Estimated by a model fitted to DFT

* HfO2 [Pca21], F on O's site next to Re on Hf's site: estimated HSE06 (remark: shallow levels aren't counted) charge-state transition level (−2/−3) referenced to the VBM 5.17 eV
* aluminum nitride (AlN), Zr–Ba complex (Zr_{Al}–Ba_{Al}): ML-HSE06 (remark: shallow levels aren't counted) charge-state transition level (+1/0) referenced to the VBM 1.15 eV